Surrogate-model predictions for possibly hypothetical materials (not simulated directly):

We ran ML-r2SCAN and r2SCAN+rVV10 on CdGa2Te4 (space group I-4) and found that its static dielectric constant is 11.4.

When Mg4As2Se (space group Fd-3m, no. 227) is calculated with ML-HSEsol, the static dielectric constant is 10.4.